Surrogate-model predictions for materials that may not exist:

TlSO3Cl (R-3m) was studied in ML-r2SCAN meta-GGA, where its conduction-band effective mass along c equals 1.0 m₀.
Within ML-r2SCAN+rVV10, SmMg3ScMnS7 (C222, #21) is found to have a conduction-band effective mass along c of 1.4 m₀.